# Approximate values from a learned model for materials that may not exist

When ML MoSi2N4/1T-TaS2 is calculated with ML-r2SCAN+rVV10 with HSE06 band edges (remark: this method failed a lab check), the electron barrier height is 1.60 eV.

We ran ML-r2SCAN+rVV10 with HSE06 band edges on Cu (111) on a β-silicon nitride-type Si3N4 (10−10) substrate and found that its electron barrier height is 3.70 eV.